Estimates, from a fitted model

Columns: ML-estimated heat conductivity [W/(m K)]; ML-estimated volume per atom [Å³ per atom]; ML-estimated bulk modulus [GPa]; ML-estimated Debye characteristic temperature [kelvin]; ML-estimated melting point [kelvin]
CoSbP, 11.1 16.32 137 471 1344
PrLi₃Sb₂, 2.11 22.2 44.5 296 1442
SrS₃, 1.80 22.6 41.6 286 1068
Ni3.86Nd0.14Bi3, 10.6 18.28 93 218 1086
Mn₂Sr₃O₇, 2.38 12.54 138 481 1882
PdAl₂, 100 16.73 123 356 1518
Rb₀.₉₄Cs₀.₀₆O₂, 1.08 21.6 20.6 171 710
LiY₀.₉₉Er₀.₀₁F₄, 5.6 11.95 81 429 1102
ZnAl₄MgSe₈, 2.10 23.5 52 274 1425
Cu₀.₆₈Ag₀.₃Ga₀.₁In₀.₉Te₂ [I4̄2d], 1.60 30.3 40.9 185 995
Cs3Bi2F9, 0.57 20.8 21.9 178 911
Ca2MgP2, 2.96 23.7 53 415 1646
La3Ag0.82Sn0.8Si0.2Se7, 0.66 26.3 54 217 1466
BiAgSBr₂, 0.378 26.6 35.2 153 762
Ta₃.₃Sb₀.₇, 9.3 18.54 177 256 2306
Sc₀.₄Yb₁.₆Ge₂O₇, 3.46 12.55 151 460 1967
Al₂Ca₃P₄, 3.19 22.3 61 414 1718
Zr₁.₁₂Ir₀.₉₈Bi₀.₅₄Sb₀.₃₆, 5.3 20.9 153 264 1949
TmYSb, 10.6 27.1 70 249 2178
AgNbDyKO₅ [P4/nmm], 1.33 14.52 100 343 1544
Bi₂Cu₃Cs₉Cl₂₁, 0.432 32.2 15.4 141 730
Rb₂GeCl₆, 0.91 27.2 13.2 166 734
BaLi2S2, 2.47 21.4 44.4 354 1641
Nb₂Te₂O₉, 1.84 14.28 55 340 1231